Estimated by a model fitted to DFT

Crystal  Symmetry  System  Functional  Remark  Result
HfO2  Pca21  Y on Hf's site next to interstitial Be  ML-HSE06  shallow levels aren't counted  ε(+2/+1) above the valence band maximum 0.31 eV
3C-SiC  -  Li_i interstitial beside In at a Si site  surrogate HSE06  -  complex binding energy with E_F at the valence band's top 0.39 eV
diamond cubic Si  Fd-3m  Cr_Si-Cr_i pair  estimated HSE06  shallow levels aren't counted  distance of the +1/0 level below the conduction band 0.05 eV
α-Al2O3  -  Zr on Al's site next to interstitial Cu  surrogate HSE06  shallow levels aren't counted  transition level for +3/+2 relative to the VBM 2.16 eV
wurtzite GaN  -  complex of a Zn atom occupying a Ga site and a Ni interstitial  ML-estimated HSE06  -  binding energy (positive if they attract) (Zn_Ga(-1) + Ni_i(+2) → Zn_Ga–Ni_i(+1)) 1.51 eV
bulk hexagonal BN  -  Fe on B's site next to interstitial Cu  ML-predicted HSE06  -  binding energy (positive if they attract) (Fe_B(0) + Cu_i(+1) → Fe_B–Cu_i(+1)) 1.21 eV
AlN  -  Zn-for-Al substitution next to interstitial vanadium  ML-predicted hybrid DFT (HSE06)  shallow levels aren't counted  transition level above valence band (+2/+1) 2.25 eV
monoclinic ZrO2  -  1NN complex of interstitial O with the Ca-on-Zr substitution  ML-estimated HSE06  shallow levels aren't counted  depth of the 0/-2 level below the CBM 3.51 eV
β-Ga2O3  -  Cr on interstitial sites carrying total charge 0  estimated r2SCAN  -  migration barrier 0.39 eV
fluorite CaF2  -  interstitial Mn atom in the first coordination shell of Al substituting for Ca  ML-predicted HSE06  -  fixed-charge binding energy for Al_Ca(+1) + Mn_i(-1) → Al_Ca–Mn_i(0) 1.93 eV